Values estimated by a neural network

When Ia-3 In2O3(100) on F-43m ZnS(110) is calculated with ML-r²SCAN+rVV10 with HSE06 band edges, the band offset VBM(In$_2$O$_3$) − VBM(ZnS) is -1.35 eV. When BaMg$_2$Sb$_2$(10-11) on SrTiO$_3$(110) is calculated with ML-r²SCAN+rVV10 with HSE06 band edges, the band offset VBM(BaMg$_2$Sb$_2$) − VBM(SrTiO$_3$) is 3.20 eV. When P-3m1 CaO2H2(0001) on P63mc InN(10-10) is calculated with ML-r²SCAN+rVV10 with HSE06 band edges, the band offset VBM(CaO$_2$H$_2$) − VBM(InN) is -2.30 eV. When Sr$_3$GeO(100) on SnO$_2$(110), fit 2 is calculated with ML-r²SCAN+rVV10 with HSE06 band edges, the band offset VBM(Sr$_3$GeO) − VBM(SnO$_2$) is 3.63 eV. When Rb$_2$PbCl$_6$(111) on MoSe$_2$(0001), fit 2 is calculated with ML-r²SCAN+rVV10 with HSE06 band edges, the band offset VBM(Rb$_2$PbCl$_6$) − VBM(MoSe$_2$) is -2.00 eV. We ran ML-r²SCAN+rVV10 with HSE06 band edges on TlInS$_2$(0001) on SrTiO$_3$(100), fit 4 and found that its band offset VBM(TlInS$_2$) − VBM(SrTiO$_3$) is 2.49 eV. When cubic SrZrO$_3$(110) on NdAlO$_3$(11-20) is calculated with ML-r²SCAN+rVV10 with HSE06 band edges (remark: 4f levels left out), the band offset VBM(SrZrO$_3$) − VBM(NdAlO$_3$) is -0.08 eV. We ran ML-r²SCAN+rVV10 with HSE06 band edges on Ba$_2$ZrS$_4$(001) on Si(100), fit 2 and found that its band offset VBM(Ba$_2$ZrS$_4$) − VBM(Si) is -1.68 eV. When InS(010) on CaF$_2$(110), fit 2 is calculated with ML-r²SCAN+rVV10 with HSE06 band edges, the band offset VBM(InS) − VBM(CaF$_2$) is 3.89 eV. We ran ML-r²SCAN+rVV10 with HSE06 band edges on P-4m2 CdZnTe2(100) [zincblende (110)] on Pnma Ca2GeO4(010) and found that its band offset VBM(CdZnTe$_2$) − VBM(Ca$_2$GeO$_4$) is 2.70 eV. When rhombohedral MoS$_2$(0001) on Al$_2$TiO$_5$(010) is calculated with ML-r²SCAN+rVV10 with HSE06 band edges, the band offset VBM(MoS$_2$) − VBM(Al$_2$TiO$_5$) is 3.37 eV. We ran ML-r²SCAN+rVV10 with HSE06 band edges on cubic BN(110) on ZnIn$_2$Te$_4$(100) and found that its band offset VBM(BN) − VBM(ZnIn$_2$Te$_4$) is -1.90 eV. We ran ML-r²SCAN+rVV10 with HSE06 band edges on PrOI(001) on ScAlN$_2$(110) [wurtzite (10-10)] (remark: 4f levels left out) and found that its band offset VBM(PrOI) − VBM(ScAlN$_2$) is -1.98 eV. When I4/mmm Ba2ZrO4(110) on P42/mnm SnO2(100) is calculated with ML-r²SCAN+rVV10 with HSE06 band edges, the band offset VBM(Ba$_2$ZrO$_4$) − VBM(SnO$_2$) is 1.11 eV. When Ca$_3$GeO(110) on hexagonal ZnS(10-10) [4H polytype] is calculated with ML-r²SCAN+rVV10 with HSE06 band edges, the band offset VBM(Ca$_3$GeO) − VBM(ZnS) is 2.81 eV. We ran ML-r²SCAN+rVV10 with HSE06 band edges on I4/mmm Tb2O2Te(102) on Pmn21 Te2SO7(010) (remark: 4f levels left out) and found that its band offset VBM(Tb$_2$O$_2$Te) − VBM(Te$_2$SO$_7$) is 4.40 eV. We ran ML-r²SCAN+rVV10 with HSE06 band edges on MgO(100) on ZnRh$_2$O$_4$(110) and found that its band offset VBM(MgO) − VBM(ZnRh$_2$O$_4$) is -0.79 eV. We ran ML-r²SCAN+rVV10 with HSE06 band edges on BaAgSb(10-12) on Cs$_2$PtC$_2$(10-10), fit 2 and found that its band offset VBM(BaAgSb) − VBM(Cs$_2$PtC$_2$) is 0.53 eV. We ran ML-r²SCAN+rVV10 with HSE06 band edges on Cu$_2$CdGeTe$_4$(001) on KBr(110) and found that its band offset VBM(Cu$_2$CdGeTe$_4$) − VBM(KBr) is 2.60 eV. When Ag$_2$SiO$_3$(011) on CuInS$_2$(110), fit 2 is calculated with ML-r²SCAN+rVV10 with HSE06 band edges, the band offset VBM(Ag$_2$SiO$_3$) − VBM(CuInS$_2$) is -0.82 eV. We ran ML-r²SCAN+rVV10 with HSE06 band edges on DyCl$_3$(010) on YNiSb(110) (remark: 4f levels left out) and found that its band offset VBM(DyCl$_3$) − VBM(YNiSb) is -4.24 eV. When Ca$_3$WO$_6$(001) on BaSiN$_2$(010) is calculated with ML-r²SCAN+rVV10 with HSE06 band edges, the band offset VBM(Ca$_3$WO$_6$) − VBM(BaSiN$_2$) is -2.71 eV. We ran ML-r²SCAN+rVV10 with HSE06 band edges on RbNdO$_2$(10-14) on Ca$_2$Al$_2$O$_5$(010) (remark: 4f levels left out) and found that its band offset VBM(RbNdO$_2$) − VBM(Ca$_2$Al$_2$O$_5$) is 0.42 eV. When cubic ZnS(100) on hexagonal MoTe$_2$(0001) is calculated with ML-r²SCAN+rVV10 with HSE06 band edges, the band offset VBM(ZnS) − VBM(MoTe$_2$) is -0.34 eV.